Estimates for ideal, clean interfaces

ML-estimated r2SCAN+rVV10 gives P4/nmm TaMoN(001) on P-3m1 Ni2In3(01-11) a work of separation W_sep of 1.65 J m-2.

ML-estimated r2SCAN+rVV10 predicts that Pt(001) on TiO2(110) (rutile structure) (remark: this method failed a lab check: a work of adhesion's change between two substrates) has a work of separation W_sep of 1.12 J m-2.

ML-estimated r2SCAN+rVV10 gives zirconium tritelluride (001)/rhombohedral barium titanate (11-20) (remark: this method failed a lab check: work of separation) a work of separation W_sep of 0.44 J m-2.

ML-estimated r2SCAN+rVV10 gives cesium oxide (0001)/MgB9N(0001) a work of separation W_sep of 0.37 J m-2.

ML-estimated r2SCAN+rVV10 predicts that C2/c LaNbO4(010) on P42/mnm ZnF2(100) has a work of separation W_sep of 0.82 J m-2.

ML-estimated r2SCAN+rVV10 gives palladium tetrafluoride (100)/barium oxide (100) a work of separation W_sep of 1.97 J m-2.

ML-estimated r2SCAN+rVV10 gives TiRe(100)/GST(0001) (remark: this method failed a lab check: work of separation) a work of separation W_sep of 2.36 J m-2.

ML-estimated r2SCAN+rVV10 predicts that Ta5Ge3(110)/tellurium trioxide (01-12) (remark: this method failed a lab check: work of separation) has a work of separation W_sep of 5.06 J m-2.

ML-estimated r2SCAN+rVV10 gives the interface between molybdenum(110) and WSi-ended pentatungsten trisilicide (110) (remark: this method has passed no lab check, and failed one on pairs that react) a work of separation W_sep of 4.93 J m-2.

ML-estimated r2SCAN+rVV10 gives Fm-3m K2SiF6(111) on P-3m1 MgI2(0001) a work of separation W_sep of 0.16 J m-2.

ML-estimated r2SCAN+rVV10 gives MgCu2(111)/SrTl(111) a work of separation W_sep of 1.86 J m-2.

ML-estimated r2SCAN+rVV10 gives rhombohedral indium monoselenide (0001)/rubidium oxide (100) a work of separation W_sep of 0.31 J m-2.

ML-estimated r2SCAN+rVV10 gives niobium arsenide (103)/cubic zirconia(110) (remark: this method failed a lab check: work of separation) a work of separation W_sep of 1.23 J m-2.

ML-estimated r2SCAN+rVV10 predicts that palladium diselenide (001)/potassium tantalate (100) has a work of separation W_sep of 0.36 J m-2.

ML-estimated r2SCAN+rVV10 predicts that TiTc(100)/ruthenium dioxide (101) has a work of separation W_sep of 4.49 J m-2.

ML-estimated r2SCAN+rVV10 predicts that dicobalt boride (110)/cubic zirconia(111) (remark: this method failed a lab check: work of separation) has a work of separation W_sep of 1.86 J m-2.